At the ML-DFT-r2SCAN level, Ca2Te3O8 (space group C2/c) shows a clamped-ion dielectric permittivity ε(∞) of 3.6. At the ML-r2SCAN+rVV10 level, Er2Ni4P12Pt3Sb (space group P-1) shows an effective mass of electrons of 0.5 m_0. At the ML-r2SCAN with HSE06 band edges level, potassium substituting for barium in BaO4Y2 (space group Pnma) (at the allowed chemical potentials that minimize its formation energy) (remark: further charges may be stable) shows a formation energy ΔEf with the Fermi level at the center of the bandgap of -0.6 eV. According to ML-DFT-HSE06, B9Cs4N9Se16Sn6Zn2 (space group P3m1) has an estimated Eg of 1.3 eV. At the ML-DFT-HSE06 level, Fe7O32P8Tc (space group Pm) shows an estimated Eg of 2.4 eV. At the ML-DFT-HSE06 level, phosphorus substituting for silicon in S2Si (space group P2_1/c) (remark: further charges may be stable) shows a donor level (+/0) above Ev of 2.6 eV. At the ML-DFT-r2SCAN level, a neutral N vacancy in EuRhN (space group P4/nmm) (N-rich) shows a defect formation energy of 1.9 eV. According to ML-r2SCAN+rVV10 with HSE06 band edges, Fm-3m Ir(100) on Cmce Ba5Sb4(100) (remark: this method failed a lab check) has an n-type barrier height of 0.4 eV. According to ML-DFT-HSE06, As on Se's site in Cu2In2SeS3 (space group C2) (remark: further charges may be stable) has a donor level (+/0) above Ev of 0.0 eV. At the ML-DFT-r2SCAN level, amorphous Fe63Be12Ca21Ta4 (remark: a learned potential made the glass; the modulus is about 15% above a fully relaxed glass's) shows a Young's modulus of 68 GPa. At the ML-r2SCAN+rVV10 level, glassy Sb72S15Te8B5 (remark: a learned potential made the glass) shows an energy of formation ΔEf of 0.0 eV/atom. According to ML-PBE0, La7Cu6RhO21 (space group P-1) has an estimated Eg of 1.5 eV.